- C15H12N2O2 [Cc, no. 9]: ML-r2SCAN shifted to the HSE06 gap photon energy hν at the 1 per micron onset of direct absorption 3.53 eV
- Pa3Ag3Pd5S15O4 [P1]: ML-r2SCAN shifted to the HSE06 gap photon energy hν at the 1 per micron onset of direct absorption 1.33 eV
- BaSrCa2Ge2 [Pmc21]: ML-r2SCAN shifted to the HSE06 gap photon energy hν at the 1 per micron onset of direct absorption 0.79 eV
- InSi3Te6Se [Pc, no. 7]: ML-r2SCAN+rVV10 shifted to the HSE06 gap photon energy hν at the 1 per micron onset of direct absorption 1.45 eV
- PdSeF6 [R-3]: ML-r2SCAN shifted to the HSE06 gap photon energy hν at the 1 per micron onset of direct absorption 3.10 eV
- GeAs4S8 [F-43m, no. 216]: ML-r2SCAN+rVV10 shifted to the HSE06 gap photon energy hν at the 1 per micron onset of direct absorption 2.04 eV
- RbYbBr3 [Pm-3m, no. 221]: ML-r2SCAN+rVV10 shifted to the HSE06 gap photon energy hν at the 1 per micron onset of direct absorption 3.14 eV
- NaNiPO4 [Pnma, no. 62]: ML-r2SCAN+U shifted to the HSE06 gap photon energy hν at the 1 per micron onset of direct absorption 5.43 eV
- C4H8SeOPS2 [P-1]: ML-r2SCAN+rVV10 shifted to the HSE06 gap photon energy hν at the 1 per micron onset of direct absorption 3.59 eV
- ZrMn2Al4Cr2O13 [C2/m, no. 12]: ML-r2SCAN+U shifted to the HSE06 gap photon energy hν at the 1 per micron onset of direct absorption 3.68 eV
- Ba4Te3S [Pmmm, no. 47]: ML-r2SCAN shifted to the HSE06 gap + spin-orbit coupling photon energy hν at the 1 per micron onset of direct absorption 2.37 eV
- MgMn3Si4Te6Se5 [C2/m]: ML-r2SCAN+rVV10 shifted to the HSE06 gap photon energy hν at the 1 per micron onset of direct absorption 2.16 eV
- Sr3TeS2 [Immm, no. 71]: ML-r2SCAN+rVV10 shifted to the HSE06 gap photon energy hν at the 1 per micron onset of direct absorption 3.22 eV
- TcClF3 [P3_221, no. 154]: ML-r2SCAN+rVV10 shifted to the HSE06 gap photon energy hν at the 1 per micron onset of direct absorption 3.15 eV
- YSI [Pmmn, no. 59]: ML-r2SCAN+rVV10 shifted to the HSE06 gap photon energy hν at the 1 per micron onset of direct absorption 3.89 eV
- La2CdMnS4Br2 [C2/m]: ML-r2SCAN shifted to the HSE06 gap photon energy hν at the 1 per micron onset of direct absorption 3.28 eV
- Ca2SeO [R-3m]: ML-r2SCAN shifted to the HSE06 gap photon energy hν at the 1 per micron onset of direct absorption 3.85 eV
- Na3HfSb3S8 [Fd-3m, no. 227]: ML-r2SCAN+rVV10 shifted to the HSE06 gap photon energy hν at the 1 per micron onset of direct absorption 2.32 eV
- La6CdGe2S14 [P3, no. 143]: ML-r2SCAN shifted to the HSE06 gap photon energy hν at the 1 per micron onset of direct absorption 3.25 eV
- Rb4Zn4SnGeTe4 [Pca2_1, no. 29]: ML-r2SCAN+rVV10 shifted to the HSE06 gap photon energy hν at the 1 per micron onset of direct absorption 1.59 eV
- Ba4YO(BO3)3 [P2_1/c, no. 14]: ML-r2SCAN shifted to the HSE06 gap photon energy hν at the 1 per micron onset of direct absorption 6.33 eV
- Ca5Sb4 [Cmce, no. 64]: ML-r2SCAN+rVV10 shifted to the HSE06 gap photon energy hν at the 1 per micron onset of direct absorption 1.12 eV
- RbHTeO4 [P1]: ML-r2SCAN shifted to the HSE06 gap photon energy hν at the 1 per micron onset of direct absorption 4.87 eV
- Zn2NVO6 [P4_2/m, no. 84]: ML-r2SCAN shifted to the HSE06 gap photon energy hν at the 1 per micron onset of direct absorption 4.03 eV
- Gd2YO3ClF2 [P-3m1, no. 164]: ML-r2SCAN+rVV10 shifted to the HSE06 gap photon energy hν at the 1 per micron onset of direct absorption 6.28 eV
- La2YTl3Ge3Se12 [P2_1, no. 4]: ML-r2SCAN+rVV10 shifted to the HSE06 gap photon energy hν at the 1 per micron onset of direct absorption 2.48 eV
- LiHfFeAs [F-43m, no. 216]: ML-r2SCAN shifted to the HSE06 gap + spin-orbit coupling photon energy hν at the 1 per micron onset of direct absorption 2.02 eV
- AgFeAs4O12 [C2/c, no. 15]: ML-r2SCAN+U shifted to the HSE06 gap photon energy hν at the 1 per micron onset of direct absorption 2.74 eV
- K2La2PaSe6 [C2/m, no. 12]: ML-r2SCAN+rVV10 shifted to the HSE06 gap photon energy hν at the 1 per micron onset of direct absorption 2.20 eV
- Ac3O3S [R-3]: ML-r2SCAN shifted to the HSE06 gap photon energy hν at the 1 per micron onset of direct absorption 1.12 eV
- CsTh2N2I3 [Pmmn, no. 59]: ML-r2SCAN+rVV10 shifted to the HSE06 gap photon energy hν at the 1 per micron onset of direct absorption 3.73 eV
- Ca2CrSbO6 [P2_1/m, no. 11]: ML-r2SCAN shifted to the HSE06 gap photon energy hν at the 1 per micron onset of direct absorption 3.83 eV